Predictions of a model fitted to DFT for materials that may not exist

formula, symmetry, system, theory, defect formation energy [eV]
rhombohedral Cu3K2O2I, R-3m, "neutral O monovacancy, O-rich", ML-hybrid DFT (HSE06), 3.74